Surrogate-model predictions for materials that may not exist:

Substitutional N on the Se site (N_Se) in Ge4Se9 (Pca21) was studied in ML-HSE06 (remark: further charges may be stable), where its (0/−) defect level above the top of the valence band equals 1.02 eV.
Within ML-r2SCAN with HSE06 band edges, a H interstitial (H_i) in strontium oxide (SrO3) (Aea2) (remark: further charges may be stable) is found to have a (0/−) defect level above the top of the valence band of 1.39 eV.
Within ML-HSE06, substitutional As on the S site (As_S) in barium hexathiohypodiphosphate (P21/c) (remark: further charges may be stable) is found to have a (0/−) defect level above the top of the valence band of 1.92 eV.
Within ML-HSE06, substitutional Zn on the Cd site (Zn_Cd) in copper cadmium tin sulfide (I-42m) (remark: further charges may be stable) is found to have a (0/−) defect level above the top of the valence band of 1.50 eV.
A Se monovacancy (V_Se) in ordered AgAlSe0.5S1.5 (C2) was studied in ML-HSE06 (remark: further charges may be stable), where its (0/−) defect level above the top of the valence band equals 2.39 eV.
A native O interstitial (O_i) in phosphorus pentoxide (P212121) was studied in ML-r2SCAN with HSE06 band edges (remark: further charges may be stable), where its (0/−) defect level above the top of the valence band equals 2.96 eV.
Within ML-DD-RSH-CAM, an As monovacancy (V_As) in strontium copper zinc arsenide (Sr3Cu2Zn2As4) (P-3m1) (remark: further charges may be stable) is found to have a (0/−) defect level above the top of the valence band of 0.48 eV.
Within ML-r2SCAN with HSE06 band edges, substitutional N on the Se site (N_Se) in magnesium selenide (Fm-3m) (remark: further charges may be stable) is found to have a (0/−) defect level above the top of the valence band of 0.35 eV.
Within ML-r2SCAN+rVV10 with HSE06 band edges, substitutional Li on the Cd site (Li_Cd) in ordered CdTe0.25Se0.75 (Pmm2) (remark: further charges may be stable) is found to have a (0/−) defect level above the top of the valence band of 0.04 eV.
Within ML-DD-RSH-CAM, a Be-on-Al antisite defect (Be_Al) in lithium beryllium aluminum sulfide (LiBe2AlS4) (I-42m) (remark: further charges may be stable) is found to have a (0/−) defect level above the top of the valence band of 1.26 eV.
Within ML-r2SCAN with HSE06 band edges, a N monovacancy (V_N) in chalcopyrite Ga0.5Al0.5N (remark: further charges may be stable) is found to have a (0/−) defect level above the top of the valence band of 3.96 eV.
As on Si's site in Mg2SiO4 (Pnma) was studied in ML-r2SCAN with HSE06 band edges (remark: further charges may be stable), where its (0/−) defect level above the top of the valence band equals 4.61 eV.